the GaAs$_{0.75}$P$_{0.25}$–Al$_{0.875}$Ga$_{0.125}$As$_{0.0625}$Sb$_{0.9375}$ heterointerface on a (001) InAs substrate was studied in ML-HSE06 + spin-orbit coupling (remark: this method failed a lab check), where its ΔE$_{c}$ (second layer relative to the first layer) equals 1.07 eV.
Within ML-r2SCAN, Sr$_{3}$Pt(001) surface (space group #2) is found to have a work function Φ of 2.54 eV.
PbGeO3/NaSbO3 on NaTaO3(001) was studied in an ML model of a dielectric-dependent hybrid + spin-orbit coupling (remark: this method failed a lab check), where its ΔE$_{c}$ (second layer relative to the first layer) equals 1.01 eV.
A Tl vacancy defect in TlY(SO$_{4}$)$_{2}$ (space group #164) was studied in ML-DD-RSH-CAM (remark: further charges may be stable), where its trap level E$_{t}$ − E$_{v}$ (0/-1) equals 2.36 eV.
Rh2Sn on Si(111) was studied in ML-r²SCAN with HSE06 band edges (remark: this method failed a lab check), where its φ$_{Bn}$ equals 0.64 eV.
Within ML-r2SCAN, a (021)-oriented surface of VSi$_{2}$ (vanadium disilicide) (space group #63) is found to have a r²SCAN adsorption energy of N of -1.02 eV.
Within ML-r²SCAN+rVV10, P-4m2 InGaAs2(100) [zincblende (110)] on P-4m2 HgCdTe2(001) [zincblende (100)] (remark: this method failed a lab check) is found to have a work of separation per unit area of 0.37 J m⁻².
Antisite Tl on the P sublattice in TlP (thallium phosphide) (space group #19) was studied in ML-HSE06 (remark: further charges may be stable), where its trap level E$_{t}$ − E$_{v}$ (0/-1) equals 0.42 eV.
Within ML-r²SCAN+rVV10, a LiI(100)/FeAl$_{3}$Si$_{2}$(100) junction (remark: this method failed a lab check) is found to have a work of separation per unit area of 0.48 J m⁻².
Within ML-HSE06 + spin-orbit coupling, the Zn$_{0.4375}$Cd$_{0.5625}$Se–InAs$_{0.8125}$P$_{0.1875}$ heterointerface on a (001) InP substrate (remark: this method failed a lab check) is found to have a ΔE$_{c}$ (second layer relative to the first layer) of -0.31 eV.
Within ML-r2SCAN, Mg$_{8}$AuZn$_{2}$(010) surface (space group #71) is found to have a work function Φ of 3.74 eV.
SeNa3LiO3 (space group Pna21) was studied in ML-r²SCAN and r²SCAN+rVV10, where its high-frequency dielectric constant equals 2.93.
Within ML-r²SCAN+rVV10, glassy As$_{31}$S$_{22}$Se$_{47}$ (remark: a learned potential made the glass) is found to have a modulus of elasticity in tension of 13.6 GPa.
a film of SrCl$_{2}$(110) on c-BN(100) was studied in ML-r²SCAN+rVV10 with HSE06 band edges, where its ΔE$_{v}$ (film relative to the substrate) equals -2.02 eV.
Within ML-r2SCAN, Ba$_{2}$NiMoO$_{6}$(101) surface (space group #87) is found to have a valence band maximum below the vacuum level of 4.56 eV.
Ga$_{3}$FeNi$_{2}$Ag$_{2}$F$_{17}$ (space group #166) was studied in ML-HSE06, where its estimated bandgap energy equals 2.88 eV.